# Surrogate-model predictions for possibly hypothetical materials (not calculations)

| crystal | space group | method | result |
|---|---|---|---|
| CaMnSeS | No. 62 | ML-DFT-r2SCAN | mean electron mass 1.29 electron masses |
| Ba₂YAl₃O₈ | No. 123 | ML-r²SCAN+U and HSE06 | static permittivity 16.1 |